Estimated by a model fitted to DFT

Fm-3m NiSi2(110) on R-3m CdCl2(0001) | ML-r2SCAN+rVV10 (remark: this method failed a lab check: work of separation) | work of separation: 0.2 J/m²
film of trigonal Ta2C (0001) on bct In (101) | ML-r2SCAN+rVV10 | work of separation: 3.3 J/m²
film of tetragonal PdS (110) on cotunnite-type BaH2 (011) | ML-r2SCAN+rVV10 | work of separation: 1.6 J/m²
P63/mmc Hf(0001) on P-31m Ta2N(0001) | ML-r2SCAN+rVV10 | work of separation: 6.1 J/m²
NiAl (110)/anti-rutile-structured Ti2N (101) interface | ML-r2SCAN+rVV10 (remark: this method has passed no lab check, and failed one on pairs that react) | work of separation: 2.8 J/m²
film of orthorhombic MoP2 (010) on hexagonal Ti2InN (0001) | ML-r2SCAN+rVV10 | work of separation: 3.7 J/m²
Cmcm TaB(111) on I4/mcm Ta2Ni(110) | ML-r2SCAN+rVV10 | work of separation: 5.5 J/m²
P63/mmc WB2(0001) on I4/mcm Hf2Ge(112) | ML-r2SCAN+rVV10 | work of separation: 4.6 J/m²
film of rhombohedral Bi (0001) on hexagonal WN (0001) | ML-r2SCAN+rVV10 | work of separation: 1.5 J/m²
film of tetragonal Nb4N5 (001) on cubic ZrN (100) | ML-r2SCAN+rVV10 | work of separation: 2.8 J/m²
film of hexagonal Ru (10-10) on M'-type GdTaO4 (001) | ML-r2SCAN+rVV10 (remark: this method failed a lab check: work of separation) | work of separation: 1.6 J/m²
film of hexagonal MoN (11-20) on hexagonal K3As (0001) | ML-r2SCAN+rVV10 (remark: this method failed a lab check: work of separation) | work of separation: 1.5 J/m²
film of α-Co2Si (101) on hexagonal LaGa2 (0001) | ML-r2SCAN+rVV10 | work of separation: 3.2 J/m²
Pm-3m MgAg(110) on Fm-3m Mg2Sn(110) | ML-r2SCAN+rVV10 (remark: this method failed a lab check: work of separation) | work of separation: 1.6 J/m²
film of rhombohedral PtTe (0001) on hexagonal MnSb (10-11) | ML-r2SCAN+rVV10 | work of separation: 1.1 J/m²
Pm-3m ThRh3(110) on Pnma SrSnO3(010) | ML-r2SCAN+rVV10 (remark: this method failed a lab check: work of separation) | work of separation: 2.8 J/m²
Cmc21 Sr2Nb2O7(010) on F-43m CdS(110) | ML-r2SCAN+rVV10 | work of separation: 0.8 J/m²
film of hexagonal Zr5Ge3 (10-10) on orthorhombic inverse perovskite Sr3SiO (100) | ML-r2SCAN+rVV10 (remark: this method failed a lab check: work of separation) | work of separation: 1.3 J/m²
film of orthorhombic AuSn4 (110) on cubic NiAl (110) | ML-r2SCAN+rVV10 | work of separation: 1.9 J/m²
Fe(110) on Ga-ended Ti2GaC(0001) (211 MAX structure) | ML-r2SCAN+rVV10 (remark: this method has passed no lab check, and failed one on pairs that react) | work of separation: 4 J/m²
I4/mmm Pt2Si(101) on R-3m SrZrN2(10-14) | ML-r2SCAN+rVV10 (remark: this method failed a lab check: work of separation) | work of separation: 1.7 J/m²
film of fluorite-type DyH2 (111) on CsCl-type HoMg (110) | ML-r2SCAN+rVV10 | work of separation: 1.4 J/m²
Fm-3m VH2(111) on I4/mcm Fe2B(001) | ML-r2SCAN+rVV10 | work of separation: 4.1 J/m²
Ir(111) on Ti-ended CaTiO3(010) (orthorhombic perovskite structure) | ML-r2SCAN+rVV10 (remark: this method failed a lab check: a work of adhesion's change between two substrates) | work of separation: 1.5 J/m²
film of α-W (110) on tetragonal LaCuOSe (102) | ML-r2SCAN+rVV10 (remark: this method failed a lab check: work of separation) | work of separation: 1.7 J/m²
film of tetragonal HfSiS (001) on cubic Ca3SnO (100) | ML-r2SCAN+rVV10 (remark: this method failed a lab check: work of separation) | work of separation: 0.7 J/m²
film of cubic CaSe (100) on cubic RuGe (100) | ML-r2SCAN+rVV10 | work of separation: 1 J/m²
Pnma ZrPtGe(100) on Pm-3m YMg(100) | ML-r2SCAN+rVV10 | work of separation: 3.5 J/m²
film of delafossite PtCoO2 (0001) on hexagonal MoP (10-10) | ML-r2SCAN+rVV10 | work of separation: 5.3 J/m²
film of orthorhombic CoGe2 (111) on NiAs-type RhTe (10-10) | ML-r2SCAN+rVV10 | work of separation: 1.6 J/m²
Au (001)/ζ-Fe2N-structured Mo2C (111) interface | ML-r2SCAN+rVV10 (remark: this method has passed no lab check, and failed one on pairs that react) | work of separation: 3 J/m²
film of hexagonal Ta2GaC (0001) on monoclinic CoGe (100) | ML-r2SCAN+rVV10 | work of separation: 4.2 J/m²